Estimated by a model fitted to DFT

With ML-DFT-HSE06, we obtain for I migration by the interstitial mechanism in AlAs in F-43m (zinc-blende, charge -1) a migration barrier of 1.17 eV.

Calculations on As(i) migration in tetragonal ZrSiO4 in I4_1/amd (zircon-type, q=0) with ML-DFT-HSE06 yield a migration barrier of 0.62 eV.

Calculations on a Te substitutional on O neighboring a F interstitial defect in monoclinic ZrHfO4 in Pc (an ordered alloy) with ML-predicted DFT-HSE06 yield a pair binding energy (positive means attraction) for Te(O)′′ + F(i)′ → (Te(O)-F(i))′′′ of 0.61 eV.

Calculations on a La substitutional on Al neighboring a K interstitial defect in AlN with surrogate DFT-HSE06 yield a pair binding energy (positive means attraction) for La(Al)× + K(i)′ → (La(Al)-K(i))′ of 0.59 eV.

With estimated DFT-HSE06, we obtain for As on O's site next to interstitial Ni in HfO2 in Pca21 (remark: shallow levels aren't counted) a (+1/0) defect level above the top of the valence band of 2.71 eV.

Calculations on a substitutional Si atom neighboring a Mn interstitial defect in Ge with ML-estimated DFT-HSE06 yield a pair binding energy (positive means attraction) for neutral defects of 0.13 eV.

With ML-estimated DFT-HSE06, we obtain for interstitial Cr next to interstitial Cu in alpha-Al2O3 in R-3c (remark: shallow levels aren't counted) a (0/-1) defect level below the bottom of the conduction band of 0.88 eV.

With surrogate DFT-HSE06, we obtain for a Cr interstitial defect neighboring a K interstitial defect in cubic diamond (C) (remark: shallow levels aren't counted) a (+3/+2) defect level above the top of the valence band of 0.72 eV.

With ML-estimated DFT-HSE06, we obtain for an Al substitutional on Si neighboring a Na substitutional on C in 3C-SiC a pair binding energy (positive means attraction) for Fermi energy at the valence band edge of 1.76 eV.

Calculations on Be(i) migration in cubic CaF2 in Fm-3m (fluorite-type, q=+2) with ML-DFT-r2SCAN yield a migration barrier of 0.93 eV.

Calculations on a Fe substitutional on In neighboring a Zr substitutional on In in c-In2O3 with ML-estimated DFT-HSE06 yield a pair binding energy (positive means attraction) for Fe(In)• + Zr(In)• → (Fe(In)-Zr(In))•• of -0.18 eV.

With estimated DFT-HSE06, we obtain for F on O's site next to S on O's site in HfSiO4 in I41/amd (remark: shallow levels aren't counted) a (+5/+3) defect level below the bottom of the conduction band of 6.87 eV.

With ML-predicted DFT-HSE06, we obtain for a Sn substitutional on Zn neighboring a C interstitial defect in ZnTe (remark: shallow levels aren't counted) a (0/-2) defect level above the top of the valence band of 1.78 eV.

With ML-DFT-HSE06, we obtain for a Si substitutional on Ga neighboring a Fe interstitial defect in GaAs (remark: shallow levels aren't counted) a (+2/+1) defect level above the top of the valence band of 0.37 eV.

Calculations on Ti migration by the interstitial mechanism in ZrO2 in P42/nmc (tetragonal, charge +4) with surrogate DFT-r2SCAN yield a migration barrier of 2.51 eV.

Calculations on Ge(i) migration in cubic Y2O3 in Ia-3 (bixbyite, q=-2) with ML-predicted DFT-r2SCAN yield a migration barrier of 1.32 eV.

With ML-estimated DFT-HSE06, we obtain for a Ca substitutional on Ga neighboring a Ge substitutional on Ga in GaN a pair binding energy (positive means attraction) for neutral defects of 3.27 eV.

Calculations on Fe on Zn's site next to Mg on Zn's site in wurtzite ZnO in P63mc with surrogate DFT-HSE06 yield a pair binding energy (positive means attraction) for Fermi energy at the conduction band edge of 0.02 eV.

Calculations on a Nb substitutional on Si neighboring a Cu interstitial defect in α-quartz SiO2 with ML-DFT-HSE06 (remark: shallow levels aren't counted) yield a (+2/+1) defect level below the bottom of the conduction band of 4.55 eV.

Calculations on Au(i) migration in hexagonal BeO in P6_3mc (wurtzite, q=0) with surrogate DFT-HSE06 yield a migration barrier of 0.76 eV.

With surrogate DFT-HSE06, we obtain for a C interstitial defect neighboring a Mn interstitial defect in rutile GeO2 a pair binding energy (positive means attraction) for C(i)• + Mn(i)• → (C(i)-Mn(i))•• of 1.09 eV.

Calculations on Mn migration by the interstitial mechanism in LiTaO3 in R3c (rhombohedral, charge +1) with ML-DFT-HSE06 yield a migration barrier of 1.18 eV.

Calculations on a N substitutional on O neighboring a Mn interstitial defect in cuprite Cu2O with ML-predicted DFT-HSE06 yield a pair binding energy (positive means attraction) for neutral defects of 1.94 eV.

Calculations on Ca(i) migration in orthorhombic YF3 in Pnma (orthorhombic, q=+2) with estimated DFT-r2SCAN yield a migration barrier of 1.6 eV.

With surrogate DFT-HSE06, we obtain for F on O's site next to Sc on Ga's site in InGaZnO4 in P2/m (an ordered alloy) a pair binding energy (positive means attraction) for F(O)• + Sc(Ga)× → (F(O)-Sc(Ga))• of 0.14 eV.

Calculations on a Be substitutional on La neighboring a C substitutional on La in hexagonal La2O3 with estimated DFT-HSE06 yield a pair binding energy (positive means attraction) for neutral defects of 4.42 eV.

With surrogate DFT-HSE06, we obtain for In on Ga's site next to interstitial Cr in beta-Ga2O3 in C2/m a pair binding energy (positive means attraction) for neutral defects of 0.11 eV.

Calculations on a Cl substitutional on Se neighboring a Cr interstitial defect in 2H-WSe2 in P6_3/mmc with surrogate DFT-HSE06 yield a pair binding energy (positive means attraction) for Cl(Se)× + Cr(i)′ → (Cl(Se)-Cr(i))′ of 0.78 eV.

Calculations on a Se substitutional on N neighboring an O interstitial defect in β-Si3N4 with ML-DFT-HSE06 yield a pair binding energy (positive means attraction) for Se(N)• + O(i)′′ → (Se(N)-O(i))′ of 2.01 eV.

With ML-DFT-HSE06, we obtain for a Cl substitutional on S neighboring a Sb substitutional on W in tungstenite (WS2) in P6_3/mmc a pair binding energy (positive means attraction) for neutral defects of 1.86 eV.

Calculations on a substitutional As atom neighboring a Li interstitial defect in Si with estimated DFT-HSE06 yield a pair binding energy (positive means attraction) for Fermi energy at mid-gap of -0.47 eV.

With ML-predicted DFT-HSE06, we obtain for Ag on In's site next to Si on In's site in CuAu-I ordered InGaAs2 in P-4m2 (an ordered alloy) a pair binding energy (positive means attraction) for Ag(In)′′ + Si(In)• → (Ag(In)-Si(In))′ of 0.55 eV.